Estimates for ideal, clean interfaces

Formula	Functional	Remark	W_sep [J/m^2]
P63mc ZnO(11-20) on F-43m GaAs(110)	ML-r2SCAN+rVV10	-	0.91
Ni(001) on top of TiSi2(111) (C54 structure)	ML-r2SCAN+rVV10	this method has passed no lab check, and failed one on pairs that react	4.73
PtCoO2(0001) deposited on GaAs(110)	ML-r2SCAN+rVV10	this method failed a lab check: work of separation	3.56
Fm-3m Co(110) on R-3c AlF3(10-11)	ML-r2SCAN+rVV10	this method failed a lab check: work of separation	0.66